Values estimated by a neural network for materials that may not exist (not simulated directly):

BaScAgO3 (P21/m) / ML-DFT (r2SCAN) / optical dielectric constant 4.53
Rb$_{7}$Mo$_{3}$O$_{13}$ (P$\bar{1}$, No. 2) / ML-hybrid DFT (HSE06) / optical dielectric constant 2.50
ZnCrF6 (R-3) / ML-hybrid DFT (HSE06) / optical dielectric constant 2.66
kesterite Cu$_{2}$ZnSiTe$_{4}$ / ML-DFT (r2SCAN) / optical dielectric constant 11.1
RbAlTe2 (I-42d) / ML-r2SCAN and r2SCAN+rVV10 / optical dielectric constant 5.09
CeAgVO5 (C2/c) / ML-DFT (r2SCAN) / optical dielectric constant 5.08
KAsSe$_{3}$ (P$\bar{4}$2m, No. 111) / ML-DFT (r2SCAN) / r2SCAN-calculated ε$_{inf}$ 5.69
AgNb3O8 (Cm) / ML-hybrid DFT (HSE06) / optical dielectric constant 4.67